1. SrSi₄S₉ in P-6c2: ML-HSE06 estimated band gap 3.52 eV
2. SnNa₄ in I4/m: ML-r2SCAN shear modulus 9.0 GPa
3. CrSc₈N₆ in R-3: ML-r2SCAN phonon-limited resistivity at 300 K 42.9 μΩ cm
4. V₃Si₂O₈ in Pc: ML-r²SCAN+U shear modulus 99 GPa